# Machine-learning estimates for possibly hypothetical materials

We ran ML-r2SCAN+rVV10 on Tl2AlTa2Te2S2 (P1, #1) and found that its bulk modulus K is 45.5 GPa.

When Al2TiN3 (P4/nmm) is calculated with ML-DFT-r2SCAN, the bulk modulus K is 263 GPa.